Ti2AlSiPdAu3 [P3m1, #156] by ML-DFT-r2SCAN → bulk modulus K 148 GPa
A15 W, dilute limit of Cr doping by ML-DFT-r2SCAN → solution energy relative to the elemental solute 0.4 eV
RbUCl6 [R-3m, #166] by ML-r2SCAN+rVV10 (remark: without LO-TO splitting) → maximum zone-center phonon frequency (no LO-TO splitting) 327 1/cm
Ti5Cr2C7 (-121) [P-1, #2] by ML-DFT-r2SCAN → electron work function 4.3 eV
amorphous Si68Mg26Al6 oxide by ML-DFT-r2SCAN (remark: a learned potential made the glass) → predicted band gap including tail states 4.4 eV
Si3Pt/amorphous Al2O3 gate stack by ML-DFT-r2SCAN (remark: a learned potential made the glass) → unrelaxed W_ad 1.8 J m⁻²
W(110)–thortveitite-type Sc2Si2O7(111) interface by ML-r2SCAN+rVV10 with HSE06 band edges → Schottky barrier height for electrons 2.0 eV
NaPdMg3 [Cmcm] by ML-DFT-r2SCAN → shear modulus G 18 GPa
Ra3Na3La7Te3O15 [I-42m, #121] by ML-DFT-r2SCAN → clamped-ion permittivity ε_∞ computed with the r2SCAN functional 4.9
amorphous B0.46W0.43Si0.08Ta0.03 by ML-DFT-r2SCAN (remark: a learned potential made the glass) → formation energy relative to the pure elements 0.0 eV per atom
amorphous Si0.57W0.29O0.14 (2.358 g/cc) by ML-r2SCAN+rVV10 (remark: a learned potential made the glass) → formation energy relative to the pure elements -0.3 eV per atom
Cu(100)–single-layer MoS2 interface by ML-r2SCAN+rVV10 with HSE06 band edges (remark: this method failed a lab check) → Schottky barrier height for electrons 0.6 eV
WFe3Si2 [P4/mmm] by ML-DFT-HSE06 → predicted energy band gap 0.0 eV
YNbO4 (010) [P2/c, #13] by ML-DFT-r2SCAN → surface energy σ 0.8 J m⁻²
Zr4GeN2 [Cmcm, #63], neutral N monovacancy (V_N), N-rich conditions by ML-DFT-r2SCAN → energy of formation 3.9 eV
monoclinic Y2SiO5(20-1) grown on monoclinic LaTaO4(100) by ML-r2SCAN+rVV10 with HSE06 band edges → VBM of Y2SiO5 relative to LaTaO4 0.1 eV
body-centered cubic Mo, dilute limit of Al doping by ML-DFT-r2SCAN → solution energy relative to the elemental solute -0.7 eV
Os4GeSi5 [P2_12_12, #18] by ML-DFT-HSE06 → predicted energy band gap 1.2 eV
Ti4InC2P [F-43m, #216] by ML-DFT-r2SCAN → shear modulus G 91 GPa
SrCo3Ge2 [P63/mmc] by ML-DFT-r2SCAN → predicted energy band gap 0.0 eV
Hf3W/amorphous ZrO2 gate stack by ML-DFT-r2SCAN (remark: a learned potential made the glass) → unrelaxed W_ad 4.3 J m⁻²
IrRh/amorphous HfSiO4 gate stack by ML-DFT-r2SCAN (remark: a learned potential made the glass) → unrelaxed W_ad 0.9 J m⁻²
CrMn3N [Pmn21] by ML-DFT-r2SCAN → shear modulus G 72 GPa
film of rock-salt LiF(100) on tetragonal ZnP2(001) by ML-r2SCAN+rVV10 (remark: this method failed a lab check) → interface separation energy 0.3 J m⁻²
GaN(0001) with a NiSi overlayer by ML-r2SCAN with HSE06 band edges (remark: this method failed a lab check) → Schottky barrier height for electrons 0.9 eV
Y2ZnIn3 [Pmm2, #25], interchange of one Y atom and one In atom, charge: 0 by ML-DFT-r2SCAN → antisite pair formation energy (nearby sites) 1.9 eV
K2Zr3O6(O2) [P-1, #2] by ML-r2SCAN0 → static ε_r 10
amorphous Sb0.4As0.24S0.18Si0.13Te0.05 by ML-r2SCAN+D3 (remark: a learned potential made the glass) → energy of formation (E_form) -0.1 eV per atom
Pnma Sr3SiO(100) on R-3m Bi2Te3(0001), fit 2 by ML-r2SCAN+rVV10 (remark: this method failed a lab check) → interface separation energy 1.0 J m⁻²
CsSiTe2 [P4_2/nmc, #137], Cs hopping between interstitial positions, ion charge: 1, path: the easiest by ML-r2SCAN on a learned potential's paths → activation energy for migration 0.1 eV
Zr3Ru/amorphous Al2O3 gate stack by ML-DFT-r2SCAN (remark: a learned potential made the glass) → unrelaxed W_ad 3.4 J m⁻²
amorphous Te0.41Bi0.28Sn0.2Pb0.11O1.75 by ML-r2SCAN with HSE06's shift (remark: a learned potential made the glass; this method failed a lab check) → predicted Tauc gap 3.5 eV